Approximate values: calculated results with some random noise added.

Result for In for Si in plane 1 (site 2, with 3 Co and 4 Si as neighbours) at a contact of amorphous Co0.50Si0.50 on Si, sample 1, approximate r2SCAN (VASP, unrelaxed) level, E_seg relative to the bulk: about -0.55 eV.
The separation work obtained with approximate r2SCAN+rVV10 for P63mc BeO(10-10) on R-3m LaCuO2(01-12) is about 1.2 J/m2.
With approximate r2SCAN (VASP, on a learned potential's structure, cutoff ev: 450, mesh ang: 32, semicore: True), the grain boundary segregation energy per defect for the Ru (10-12) grain boundary (structure 2) with interstitial C at site 3 and substitutional C at the loose site is about -0.16 eV.
Result for interstitial H at the Si/Si0.75Ge0.25(001) interface (sheet concentration of 1.66×10¹⁴ atoms/cm²) (remark: the alloy is an ordered stand-in), approximate r²SCAN level, E(solute in Si) − E(solute in Si0.75Ge0.25): about -0.05 eV.
Question: For a WC (11-20) contact on CaPtF6 (01-12) (remark: this method failed a lab check: a barrier's change between two metals on one substrate), what is the EF − Ev at the interface in approximate r2SCAN+rVV10 with HSE06 band edges? Answer: 3.80 eV.
In the approximate HSE06 description of Ge on Y's site next to interstitial H in cubic Y2O3 (Ia-3) (remark: some electrons of Ge_Y–H_i(-4) may be the host's own), the metastable (3-/4-) thermodynamic transition level below the conduction band edge is about -0.3 eV.
For PtSeTe on HfSeS (remark: unreliable, as it has next to no gap), the CBM of the top layer relative to the bottom layer expected from approximate r2SCAN+rVV10 with HSE06 band edges is about 0.80 eV.
Applied to the MgS0.1875Se0.5Te0.3125/ZnTe interface grown on GaSb(110), approximate HSE06 + spin-orbit coupling gives the CBM of the second layer relative to the first layer as about 0.4 eV.
Based on approximate r²SCAN, the rigid work of separation for the Al2O3/crystalline Ti3WN4 interface, with 2 interfacial O atoms per nm² (remark: a learned potential made the glass) is estimated at 2.6 J/m2.
At the approximate HSE06 level, the (0/2-) thermodynamic transition level below the conduction band edge for C on N's site next to interstitial H in beta-Si3N4 (P63/m) is 0.92 eV.
Approximate r²SCAN | La3Sc on amorphous ZrO2 (remark: a learned potential made the glass) | rigid work of separation | about 4.6 J/m2
For a system consisting of the F_O–Mg_Sc center in bixbyite O3Sc2, the approximate r²SCAN minimum energy found with respect to the nearest pair for charge 0 and defect–defect distance 4.0 Å is about 0.1 eV.
As for the Ge_Al–N_i center in wurtzite AlN (P6_3mc), the (2+/1+) thermodynamic transition level above the valence band edge with approximate PBE0 comes out at about 1.8 eV.
Entry for the chlorine interstitial defect at the interface formed by GaP on the (001) face of silicon (sheet concentration of 1.69×10¹⁴ atoms/cm²): approximate HSE06 impurity energy at the interface relative to the Si interior = about -0.04 eV.
The table lists the approximate HSE06 + spin-orbit coupling VBM of the first layer relative to the second layer for the InAsP (P fraction 0.4375)/InAs interface grown on GaSb(001) as about -0.01 eV.
Modelling the C_O–Y_Hf center in ferroelectric orthorhombic HfO2 with approximate r²SCAN, one finds that the minimum energy found with respect to the nearest pair for charge -3 and defect–defect distance 4.18 Å is about -0.58 eV.
